TlPbPBr6 in P312; ML-r2SCAN+U+rVV10; electron effective mass: 1.0 electron masses
rubidium perbromate (101) surface in I4_1/a; ML-DFT (r2SCAN); surface energy: 0.2 J/m²
Na2ThF6 in P-62m; ML-DFT (r2SCAN); hole mass: 5 m_e
LiLaF4 in P3_121; ML-hybrid DFT (HSE06); electronic permittivity: 2.3
rhombohedral Ca2AsI(10-11) grown on cubic InP(100), lattice match 4; ML-r2SCAN+rVV10 with HSE06 band edges; valence offset (film less substrate): 0.2 eV
LaAgTe2 in P3m1, cadmium-for-silver substitution (CdAg); ML-r2SCAN+rVV10 with HSE06 band edges (remark: further charges may be stable); transition level above valence band (0/-1): 1.6 eV
LaSc3O6 in P6_3/m; ML-hybrid DFT (HSE06); electronic permittivity: 3.9
a-SiO2-TiO2 (molar ratio 63:37); ML-DFT (r2SCAN) (remark: a learned potential made the glass); static dielectric constant: 7.1
La2Ir5Ge2 in P4/mmm, neutral iridium vacancy (VIr), Ir-rich; ML-DFT (r2SCAN); formation energy: 0.3 eV
a-SnO2-SiO2-GeO2 (molar ratio 55:28:17); ML-r2SCAN with HSE06's shift (remark: a learned potential made the glass; this method failed a lab check); predicted Tauc gap: 3.1 eV
amorphous SiO2/HfO2 with an oxide layer of 50% P and 50% U; ML-DFT (r2SCAN) (remark: a learned potential made the glass; this method failed a lab check; the HfO2 is largely crystalline); threshold shift: -0.45 V
In0.125Al0.875P/In0.0625Ga0.9375As0.1875P0.8125 on GaP(110); ML-HSE06 + SOC (remark: this method failed a lab check); electron barrier from the first layer into the second: 0.5 eV
P-6m2 WC(10-11) on Pnma CaH2(011); ML-r2SCAN+rVV10 (remark: this method failed a lab check); work of separation: 2.0 J/m²
CoC4O4·6H2O in P2_1/c; ML-DFT (r2SCAN); shear modulus: 13 GPa
Sr2Ti3V5MoO21 in P-1; ML-r2SCAN+U; shear modulus: 48 GPa
amorphous W56As17Se19Te8; ML-r2SCAN+rVV10 (remark: a learned potential made the glass); Young's modulus: 86 GPa
Si0.25Ge0.75/Si0.8125Ge0.1875 on Ge(001); ML-HSE06 + SOC (remark: this method failed a lab check); electron barrier from the first layer into the second: -0.6 eV
Nd4Zn2CrIr2O9 (101) surface in P4; an ML model of the study of adsorption in HSE06+D4 (starting from r2SCAN's structures); adsorption energy of H by HSE06+D4: -1.1 eV
Sr2Zn3SiBi10 in R3; ML-r2SCAN+rVV10; shear modulus: 11 GPa
ordered K0.5Na0.5CrO2 in C2/c; ML-DFT (r2SCAN); shear modulus: 79 GPa
Zr2N2O in I4/mmm; ML-r2SCANh (remark: without LO-TO splitting); highest zone-center phonon: 793 cm⁻¹
RuS2 in Pnnm; ML-DFT (r2SCAN); electronic permittivity: 14
Sr14ScBi14Ir14O7F17 in Pm; ML-DFT (r2SCAN); mean linear thermal expansion at 300 K: 12 ppm/K
Sr3Ti3Fe3Te3O23 in F222; ML-r2SCAN+U; predicted band gap: 1.9 eV